Learned estimates of DFT results for possibly hypothetical materials

crystal & space group & system & functional & remark & result \\
\hline
Cs2Pt (cesium platinide) & #224 & - & ML-r2SCAN+rVV10 & without LO-TO splitting & top optical phonon 110 cm-1 \\
(100)-oriented HgBeMoO4 surface & #82 & - & ML-r2SCAN & - & ionization energy 6.7 eV \\
Ta65Ni21Al14 glass & - & - & ML-r2SCAN & a learned potential made the glass; the modulus is about 15% above a fully relaxed glass's & Young's modulus 148 GPa \\
Al (aluminum) & - & single tin impurity atom & ML-r2SCAN & - & heat of solution from its element 1.1 eV \\